# A fitted model's guesses for real and hypothetical materials

ML-r²SCAN run on Ti3FeRe2B3 [P-62m] finished: estimated energy band gap = 0.00 eV
ML-r²SCAN run on CaF6Sn [R-3] finished: estimated energy band gap = 6.75 eV
ML-r2SCAN+U run on Tl2NpO2I4 [C2/m] finished: estimated energy band gap = 1.12 eV
ML-r²SCAN run on AlC3La3 [Pmma] finished: estimated energy band gap = 0.00 eV
ML-r²SCAN run on SrRu2Al9 [P6/mmm] finished: estimated energy band gap = 0.00 eV
ML-r²SCAN run on Al2BPd6 [Fm-3m] finished: estimated energy band gap = 0.00 eV
ML-r²SCAN run on Dy3NiSn3 [C2/m] (remark: 4f levels left out) finished: estimated energy band gap = 0.00 eV
ML-r²SCAN run on InPd2Pr2 [P4/mbm] (remark: 4f levels left out) finished: estimated energy band gap = 0.00 eV